Rough figures, taken from calculations and perturbed at random.

Applied to Be in place of Ge or Si at the interface of Si0.75Ge0.25 on Si(110) (1.19×10¹⁴ per cm²) (remark: the alloy is an ordered stand-in), approximate r²SCAN gives the segregation energy E_seg from the Si0.75Ge0.25 interior as 0.01 eV.
Density functional theory with approximate r²SCAN puts the interface segregation energy E_seg with respect to bulk Si for N in place of Ge or Si at the interface of Ge on Si(110) (1.59×10¹⁴ per cm²) (remark: another sort of site lies lower) at about -0.12 eV.
Note that the approximate HSE06 (Ansatz, on a learned potential's structure, mesh ang: 24) average segregation energy per defect for a Σ5(310) grain boundary in Mo with S in hole 1 and S in hole 3 is -2.53 eV.
Result for the V_P-Sn_In associate in zinc-blende InP, approximate HSE level, metastable trap depth E_c − E_t (2+/+): 0.1 eV.
Approximate HSE puts the segregation energy E_seg from the In0.5Ga0.5As interior for Be replacing Ga or In at the interface of In0.5Ga0.5As grown on InP(001) (1.43×10¹⁴ cm⁻²) at 0.0 eV.
Evaluating the free energy of grain boundary segregation for Al solute in Ta at 800 K with approximate r²SCAN gives about -0.43 eV.
When a film of rhombohedral Al2O3 (01-12) on Ba2ZnN2 (110) is treated with approximate r2SCAN+rVV10 with HSE06 band edges, the conduction band offset E_c(Al2O3) − E_c(Ba2ZnN2) is about 3.8 eV.
For a system consisting of Sr on Hf's site in HfZrO4 (Pc, an ordered alloy) (remark: the host may rearrange around Sr_Hf(+2); the host may rearrange around Sr_Hf(+1)), the approximate PBE0 trap level E_t − E_v (2+/+) is about 0.72 eV.
